Q: What does ML-r²SCAN give for the (210) face of La$_{2}$NbO$_{5}$ [I4/m]?
A: The specific surface energy is 0.77 J/m2.

Q: What does ML-r²SCAN give for the (201) face of ScHf$_{5}$Ge$_{4}$ [P4/m]?
A: The specific surface energy is 1.80 J/m2.

Task: estimate the ML-r²SCAN+rVV10 result for the (111) face of SrS$_{14}$Br$_{7}$Cl$_{9}$ [Pm$\bar{3}$m].
Answer: specific surface energy 0.16 J/m2

Task: estimate the ML-r²SCAN+rVV10 result for the (001) face of La$_{5}$ZnSe$_{4}$ [I4/mmm].
Answer: specific surface energy 0.71 J/m2

Q: What does ML-r²SCAN give for the (10-11) surface of PaFe6Si4 [P-6m2]?
A: The specific surface energy is 2.04 J/m2.

Task: estimate the ML-r²SCAN result for the (101) surface of Nd3CuTe2S3 [Pnma].
Answer: specific surface energy 0.61 J/m2

Q: What does ML-r²SCAN+rVV10 give for the (010) face of Zn$_{21}$B$_{2}$Te$_{7}$S$_{15}$ [Cc]?
A: The specific surface energy is 0.52 J/m2.

Q: What does ML-r²SCAN give for the (110) surface of VRhIrPt [Pmmm]?
A: The specific surface energy is 2.76 J/m2.

Q: What does ML-r²SCAN give for the (0001) face of MgRh$_{2}$Sn$_{4}$ [R$\bar{3}$m]?
A: The specific surface energy is 0.69 J/m2.

Q: What does ML-r²SCAN give for the (011) face of CoSbP [Pbca]?
A: The specific surface energy is 1.11 J/m2.

Task: estimate the ML-r²SCAN result for the (010) surface of Ti8Mn3BiP [Imm2].
Answer: specific surface energy 1.67 J/m2

Q: What does ML-r²SCAN+U give for the (100) face of CaPbGeO$_{5}$ [C2/c]?
A: The specific surface energy is 0.75 J/m2.

Task: estimate the ML-GGA-PBEsol result for the (001) face of RhSi$_{2}$Hg$_{2}$Ga$_{2}$ [I4/mmm].
Answer: specific surface energy 0.41 J/m2

Q: What does ML-r²SCAN give for the (11-20) surface of Sn7InRh6 [R-3]?
A: The specific surface energy is 1.11 J/m2.

Q: What does ML-GGA-PBEsol give for the (001) face of Sc$_{2}$Cu$_{2}$Zn [Immm]?
A: The specific surface energy is 1.50 J/m2.

Task: estimate the ML-r²SCAN result for the (001) surface of Sc2C2F [C2/m].
Answer: specific surface energy 0.62 J/m2

Q: What does ML-r²SCAN+rVV10 give for the (1$\bar{1}$1) face of Cs$_{2}$Te$_{3}$ [P$\bar{1}$]?
A: The specific surface energy is 0.24 J/m2.

Q: What does ML-r²SCAN+U give for the (001) face of Fe$_{9}$O$_{10}$ [P$\bar{1}$]?
A: The specific surface energy is 0.70 J/m2.

Q: What does ML-r²SCAN give for the (310) surface of Zr32N31 [Pm-3m]?
A: The specific surface energy is 2.05 J/m2.

Task: estimate the ML-r²SCAN result for the (103) face of Ba$_{22}$Cu$_{3}$Sn$_{2}$Au$_{13}$ [I4/mmm].
Answer: specific surface energy 0.46 J/m2

Q: What does ML-r²SCAN give for the (001) surface of AgHf3ON3 [Pbca]?
A: The specific surface energy is 0.93 J/m2.

Q: What does ML-r²SCAN give for the (11$\bar{2}$3) face of MgRh$_{2}$IrC [R$\bar{3}$m]?
A: The specific surface energy is 1.92 J/m2.

Task: estimate the ML-r²SCAN result for the (001) surface of ThB2C [Pmma].
Answer: specific surface energy 1.67 J/m2

Task: estimate the ML-r²SCAN result for the (110) face of ZrNb$_{21}$AlIr$_{9}$ [Pm$\bar{3}$n].
Answer: specific surface energy 2.78 J/m2